Task: estimate the ML-r2SCAN+rVV10 with HSE06 band edges result for a film of cubic K2PdCl6 (110) on cubic NaCl (100), lattice match 2.
Answer: CBO (film relative to the substrate) -4.70 eV

Task: estimate the ML-r2SCAN+rVV10 with HSE06 band edges result for P-3m1 Sm2O2Se(01-11) on Pm-3m BaSnO3(110) (remark: 4f levels left out).
Answer: CBO (film relative to the substrate) 2.82 eV

Task: estimate the ML-r2SCAN+rVV10 with HSE06 band edges result for a film of monoclinic PbTi3O7 (100) on orthorhombic InS (101).
Answer: CBO (film relative to the substrate) 0.01 eV

Q: What does ML-r2SCAN+rVV10 with HSE06 band edges give for a film of rhombohedral RbHoO2 (10-14) on rhombohedral NaYS2 (10-14) (remark: 4f levels left out)?
A: The CBO (film relative to the substrate) is 0.92 eV.